| Crystal | Symmetry | System | Method | Remark | (+/0) CTL below the CBM [eV] |
|---|---|---|---|---|---|
| Ba3P2Te6 | R-3c | P vacancy defect | ML-DD-RSH-CAM | further charges may be stable | 1.2 |
| TlHCO2 | Pnna | substitutional Tb impurity at the O site | ML-HSE06 hybrid DFT | further charges may be stable; 4f levels left out | 1.7 |
| MgZn4Te5 | I-4m2 | Fe on Te's site | ML-HSE06 hybrid DFT | further charges may be stable | 2.1 |
| Li7TaO6 | R3 | Sm on Li's site | ML-HSE06 hybrid DFT | further charges may be stable; 4f levels left out | 1.0 |
| SnPdS | P21/c | H in an interstitial position | ML-DD-RSH-CAM | further charges may be stable | 0.0 |
| Ga2CaTe4 | Fddd | Ga antisite on the Ca site | ML-r2SCAN with HSE06 band edges | further charges may be stable | 1.1 |
| ZnCd2Se2Te | Cmc21 | substitutional Ga impurity at the Cd site | ML-DD-RSH-CAM | further charges may be stable | 0.1 |
| Si11As7 | P2/m | interstitial As | ML-HSE06 hybrid DFT | further charges may be stable | 0.8 |